These calculated values have been blurred a little, so none is exact

At the approximate HSE06 level, a complex of C-site Cl and H in an interstitial position (Cl_C–H_i) in 4H-SiC shows a pair binding energy (positive = bound) for (Cl_C–H_i)′ from Cl_C^{×} + H_i′ of 0.77 eV. At the approximate r²SCAN level, vacancy-assisted diffusion of substitutional Hf on In sites in InP (space group F-43m, No. 216) (zinc-blende, q=-2) shows a migration barrier for 3D diffusion of 1.75 eV. According to approximate HSE06, a substitutional Au impurity (Au_Si) in c-Si (remark: at or just beyond a band edge in HSE06) has a (1+/2+) defect level above the top of the valence band of -0.36 eV. According to approximate HSE06, Hf on Al's site next to N on O's site in theta-Al2O3 (space group C2/m) has a pair binding energy (positive = bound) for neutral pair from neutral constituents of 4.64 eV. At the approximate HSE06 level, a complex of Y-site Si and a native O interstitial (Si_Y–O_i) in cubic Y2O3 (space group Ia-3, No. 206) shows a (1-/1+) defect level above the top of the valence band of 1.45 eV. According to approximate HSE06, S on O's site next to Ta on Hf's site in monoclinic HfO2 (space group P21/c) (remark: some electrons of S_O–Ta_Hf(-2) may be the host's own; a level of S_O–Ta_Hf may be missing) has a (2-/1-) defect level above the top of the valence band of 5.44 eV. At the approximate HSE06 level, a complex of P-site S and a Ga monovacancy (S_P–V_Ga) in zinc-blende GaP (remark: at or just beyond a band edge in HSE06) shows a (0/1+) defect level above the top of the valence band of -0.22 eV. At the approximate HSE06 level, B on Si's site next to interstitial Li in α-quartz SiO2 (space group P3221) (remark: the host may rearrange around B_Si–Li_i(-2); some electrons of B_Si–Li_i(-2) may be the host's own; B_Si–Li_i(-2) may not be converged; the host may rearrange around Li_i(-1)) shows a pair binding energy (positive = bound) for EF at the CBM of -0.11 eV.